trigonal magnesium iodide (0001)/cubic rubidium iodide (100) heterojunction / ML-r2SCAN+rVV10 with HSE06 band edges / valence band offset of MgI₂ with respect to RbI -0.75 eV
C2/c LaNbO4(010) on F-43m CdS(110) / ML-r2SCAN+rVV10 with HSE06 band edges / valence band offset of LaNbO₄ with respect to CdS -1.73 eV
tetragonal AgYTe₂(101)/hexagonal scandium oxysulfide (0001) heterojunction / ML-r2SCAN+rVV10 with HSE06 band edges / valence band offset of AgYTe₂ with respect to Sc₂O₂S 1.35 eV
rhombohedral barium hexafluoronickelate(IV) (112̄0)/cubic zinc ferrite (100) heterojunction / ML-r2SCAN+rVV10 with HSE06 band edges / valence band offset of BaNiF₆ with respect to ZnFe₂O₄ -2.31 eV
cubic rubidium chloride (100)/cubic xenon(110) heterojunction / ML-r2SCAN+rVV10 with HSE06 band edges / valence band offset of RbCl with respect to Xe 1.00 eV
C2/m As2Te3(001) on R-3m KYS2(10-14) / ML-r2SCAN+rVV10 with HSE06 band edges / valence band offset of As₂Te₃ with respect to KYS₂ 1.18 eV
Pnma AlO2H(100) on Cmcm CaSO4(010) / ML-r2SCAN+rVV10 with HSE06 band edges / valence band offset of AlO₂H with respect to CaSO₄ 0.52 eV
P4/nmm NdSF(001) on P63/mmc BN(0001), fit 2 / ML-r2SCAN+rVV10 with HSE06 band edges (remark: 4f levels left out) / valence band offset of NdSF with respect to BN -0.31 eV